Approximate values: calculated results with some random noise added.

For a system consisting of P42/mnm RuO2(100) on I-42d CuInTe2(110) (remark: this method failed a lab check: a barrier's change between two metals on one substrate), the approximate r2SCAN+rVV10 with HSE06 band edges p-SBH is 0.2 eV.
For Pm-3m AuZn(100) on R3m Sb2TeSe2(0001) (remark: this method failed a lab check: a barrier's change between two metals on one substrate), the approximate r2SCAN+rVV10 with HSE06 band edges p-SBH is 0.8 eV.
Applied to hexagonal Sr(10-11) on top of β-SiB3(010) (remark: this method failed a lab check: a barrier's change between two metals on one substrate), approximate r2SCAN+rVV10 with HSE06 band edges gives the p-SBH as 1.9 eV.
Using approximate r2SCAN+rVV10 with HSE06 band edges, we find that the p-SBH for the monolayer ZrS2/Mg(0001) interface (remark: this method failed a lab check: a barrier's change between two contacts, against spectra) is 1.66 eV.
Approximate r2SCAN with HSE06 band edges p-SBH for Si(110) with an Er3Si5 overlayer, with segregated Ga (remark: this method failed its lab check; 4f levels left out): 0.51 eV.
At the approximate r2SCAN with HSE06 band edges level, the p-SBH for Si(110) with a Ni2Si overlayer, with segregated Mg (remark: this method failed its lab check) is about 0.33 eV.
Method: approximate r2SCAN with HSE06 band edges; property: p-SBH; structure: AlGaSb2(001) with a Ti3Ir overlayer (remark: this method failed its lab check); value: about 0.2 eV.
The approximate r2SCAN with HSE06 band edges p-SBH for c-BN(110) with a ZrAg overlayer (remark: this method failed its lab check) is about 2.38 eV.
For the p-SBH of AlGaN2(000-1) with an AuSn overlayer (remark: this method failed its lab check), approximate r2SCAN with HSE06 band edges yields about 2.43 eV.
The predicted p-SBH for CoSi on AlGaN2(000-1) (remark: this method failed its lab check), using approximate r2SCAN with HSE06 band edges, is about 4.3 eV.
Modelling the monolayer PbI2/NbN(100) interface (remark: the sheet didn't stay whole; this method failed a lab check: a barrier's change between two contacts, against spectra) with approximate r2SCAN+rVV10 with HSE06 band edges, one finds that the p-SBH is about 2.33 eV.
In the approximate r2SCAN+rVV10 with HSE06 band edges description of the monolayer α-In2Se3 (tetrahedral In down)/Rh(111) interface (remark: this method failed a lab check: a barrier's change between two contacts, against spectra), the p-SBH is 0.7 eV.
For 4H-SiC(000-1) with a NbB2 overlayer (remark: this method failed its lab check), approximate r2SCAN with HSE06 band edges gives the p-SBH as about 2.38 eV.
If approximate r2SCAN with HSE06 band edges is used for Zr3Au on 6H-SiC(0001) (remark: this method failed its lab check), the resulting p-SBH is 1.72 eV.
System: Bi on AlP(110) (remark: this method failed a lab check: a barrier's change between two contacts on one III–V crystal; this method failed a lab check: a barrier's change between two nitrides or other such compounds on Si or Ge); functional: approximate r2SCAN with HSE06 band edges; p-SBH: 2.1 eV.
What does approximate r2SCAN with HSE06 band edges give for the p-SBH of Ag3Sb on Ge(110) (remark: this method failed its lab check)? about -0.52 eV.
Approximate r2SCAN with HSE06 band edges puts the p-SBH for GaN(10-10) with a RhSn2 overlayer (remark: this method failed its lab check) at 1.4 eV.
